Na₀.₅Ag₀.₅NbO₃/K₀.₅Na₀.₅NbO₃ heterojunction, strained to KTa₀.₂₅Sb₀.₇₅O₃ (001); an ML model of a dielectric-dependent hybrid + spin-orbit coupling (remark: this method failed a lab check); Ec(K₀.₅Na₀.₅NbO₃) - Ec(Na₀.₅Ag₀.₅NbO₃) -0.1 eV
K₀.₅Ag₀.₅Nb₀.₇₅Sb₀.₂₅O₃/SrSnO₃ heterojunction, strained to K₀.₅Ag₀.₅Nb₀.₇₅Sb₀.₂₅O₃ (001); an ML model of a dielectric-dependent hybrid + spin-orbit coupling (remark: this method failed a lab check); Ec(SrSnO₃) - Ec(K₀.₅Ag₀.₅Nb₀.₇₅Sb₀.₂₅O₃) 0.8 eV
β-Al₀.₇₅In₀.₅Ga₀.₇₅O₃/β-(Al₀.₇₅Bi₀.₂₅)₂O₃ heterojunction, strained to β-Al₀.₅In₀.₂₅Ga₁.₂₅O₃ (−201); an ML model of a dielectric-dependent hybrid + spin-orbit coupling (remark: this method failed a lab check); Ec(β-Al₁.₅Bi₀.₅O₃) - Ec(β-Al₀.₇₅In₀.₅Ga₀.₇₅O₃) 0.3 eV
β-(In₀.₂₅Ga₀.₇₅)₂O₃/β-Al₁.₅In₀.₂₅Ga₀.₂₅O₃ heterojunction, strained to β-Al₀.₅Ga₁.₅O₃ (010); an ML model of a dielectric-dependent hybrid + spin-orbit coupling (remark: this method failed a lab check); Ec(β-Al₁.₅In₀.₂₅Ga₀.₂₅O₃) - Ec(β-In₀.₅Ga₁.₅O₃) 1.5 eV
Ba₀.₅Sr₀.₅TiO₃/K₀.₅Ag₀.₅Nb₀.₇₅Sb₀.₂₅O₃ heterojunction, strained to PrScO₃ (001); an ML model of a dielectric-dependent hybrid + spin-orbit coupling (remark: this method failed a lab check); Ec(K₀.₅Ag₀.₅Nb₀.₇₅Sb₀.₂₅O₃) - Ec(Ba₀.₅Sr₀.₅TiO₃) -0.4 eV
Y₀.₅Bi₀.₅GaO₃/KNb₀.₅Sb₀.₅O₃ heterojunction, strained to CaCeO₃ (001); an ML model of a dielectric-dependent hybrid + spin-orbit coupling (remark: this method failed a lab check); Ec(KNb₀.₅Sb₀.₅O₃) - Ec(Y₀.₅Bi₀.₅GaO₃) -0.7 eV
KTaO₃/La₀.₅Bi₀.₅ScO₃ heterojunction, strained to LaScO₃ (001); an ML model of a dielectric-dependent hybrid + spin-orbit coupling (remark: this method failed a lab check); Ec(La₀.₅Bi₀.₅ScO₃) - Ec(KTaO₃) 0.9 eV
YSc₀.₂₅In₀.₇₅O₃/PbTiO₃ heterojunction, strained to Ca₀.₅Pb₀.₅Sn₀.₅Ti₀.₅O₃ (001); an ML model of a dielectric-dependent hybrid + spin-orbit coupling (remark: this method failed a lab check); Ec(PbTiO₃) - Ec(YSc₀.₂₅In₀.₇₅O₃) -2.1 eV
La₀.₅Y₀.₅Al₀.₂₅Sc₀.₇₅O₃/CaSn₀.₅Ge₀.₅O₃ heterojunction, strained to SrTiO₃ (001); an ML model of a dielectric-dependent hybrid + spin-orbit coupling (remark: this method failed a lab check); Ec(CaSn₀.₅Ge₀.₅O₃) - Ec(La₀.₅Y₀.₅Al₀.₂₅Sc₀.₇₅O₃) -2.5 eV
CaSn₀.₅Ti₀.₅O₃/PbTiO₃ heterojunction, strained to LSAT (001); an ML model of a dielectric-dependent hybrid + spin-orbit coupling (remark: this method failed a lab check); Ec(PbTiO₃) - Ec(CaSn₀.₅Ti₀.₅O₃) -1.3 eV
LaGa₀.₇₅Sc₀.₂₅O₃/KTaO₃ heterojunction, strained to La₀.₅Y₀.₅ScO₃ (001); an ML model of a dielectric-dependent hybrid + spin-orbit coupling (remark: this method failed a lab check); Ec(KTaO₃) - Ec(LaGa₀.₇₅Sc₀.₂₅O₃) -2.7 eV
CaSn0.25Ti0.75O3/La0.5Bi0.5ScO3 on SrTiO3(001); an ML model of a dielectric-dependent hybrid + spin-orbit coupling (remark: this method failed a lab check); Ec(La₀.₅Bi₀.₅ScO₃) - Ec(CaSn₀.₂₅Ti₀.₇₅O₃) 0.7 eV